Estimated by a model fitted to DFT

hexagonal La2O3 [P-3m1], nearest-neighbor pair of a hydrogen atom at an interstitial site and a W_La substitution / ML-estimated HSE06 / energy gain upon W_La(+3) + H_i(+1) → W_La–H_i(+4): 0.22 eV
4H-SiC, As at a Si site next to Sr on the Si site / estimated HSE06 / energy lowering upon pairing, As_Si(+1) + Sr_Si(+1) → As_Si–Sr_Si(+2): -0.15 eV
wurtzite GaN [P63mc], substitutional Sn on the Ga site adjacent to substitutional Te on the N site / ML-predicted HSE06 / binding energy (positive if they attract) (between neutral defects): -0.72 eV
zinc-blende InP, As on In's site next to interstitial O / estimated HSE06 / binding energy (positive if they attract) (As_In(+1) + O_i(0) → As_In–O_i(+1)): 0.32 eV